Approximate values: calculated results with some random noise added.

The approximate DFT-HSE06 data give the ΔE (main interface site → interstitial site in Ge interior) for H_i at the Si₀.₅Ge₀.₅/Ge(001) heterointerface (1.55×10¹⁴ per cm²) (remark: the alloy is an ordered stand-in) as about 0.10 eV.
Entry for interstitial F at the Al₀.₅Ga₀.₅As/GaAs(001) interface (1.56×10¹⁴ per cm²): approximate DFT-r2SCAN ΔE (interstitial in Al₀.₅Ga₀.₅As interior minus main interface site) = 0.1 eV.
For interfacial P-site Sb in the In₀.₅Al₀.₅P/In₀.₅Ga₀.₅P(001) heterostructure (1.55×10¹⁴ per cm²), approximate DFT-r2SCAN gives the energy difference ΔE for P-site substitution in the first In₀.₅Ga₀.₅P atomic layer, measured from the main interface site as about 0.1 eV.
System: Sb incorporated on Ge or Si sites at the boundary between the Si₀.₅Ge₀.₅ layer and the underlying Si(111) (1.95×10¹⁴ per cm²) (remark: the alloy is an ordered stand-in); functional: approximate DFT-r2SCAN; site energy when replacing germanium in the interior of Si₀.₅Ge₀.₅, with the main interface site taken as zero: about 0.0 eV.
For Be incorporated on Ge or Si sites at the boundary between the Si₀.₅Ge₀.₅ layer and the underlying Si(110) (1.19×10¹⁴ per cm²) (remark: the alloy is an ordered stand-in), the energy with respect to the main interfacial site when replacing Si in the first atomic layer of silicon expected from approximate DFT-r2SCAN is about 0.2 eV.
The approximate DFT-HSE06 result for the ΔE (main interface site → interstitial site in Ge interior) of Na as an interstitial at the interface of Ge on Si(111) (1.95×10¹⁴ per cm²) is about 0.1 eV.
Our approximate DFT-HSE06 estimate of the ΔE (interstitial in AlAs interior minus main interface site) for interstitial F at the AlAs/GaAs(001) interface (1.56×10¹⁴ per cm²) is about 0.11 eV.
